Estimates, from a fitted model

ML-estimated band-gap energy [eV]
Ga1.65Cu0.43S2.57 | 2.5
Cd3Se2Cl2 | 2.6
Sr2YInTe5 | 1.4
ErMoS4Br | 1.7
K9CeTe6 | 2.0
CsGa(NH2)4 | 4.0
Li2AgBrO | 3.1
Cs2Ga5.4Bi0.6Ge3Te14 | 1.0
GaTm0.05In0.95Te2 (P-6m2) | 0.64
Hf0.37Ti0.63Se2 | 0.22
Ga0.02Al0.98Sb | 1.6
ZnSc1.84Y0.16S4 | 2.1
In6SnSe10 | 1.6
Mn3Se3O10 | 4.1
Ba3Fe2As2N2O8 | 2.1
Tl2CdSe4 | 1.0
Cs6Sc21Se34Cl | 1.4
Er0.99Sc0.01SeI | 2.8
La0.18Y0.82H3 | 2.4
Rb4Cu9(BiO3)4 | 1.9
K3CrIr6C6 (P-1) | 0.76
Ge2In0.6Sb1.4Te5 | 0.52
MgTiNiO4 | 2.7
Al0.7Ga0.3P | 2.4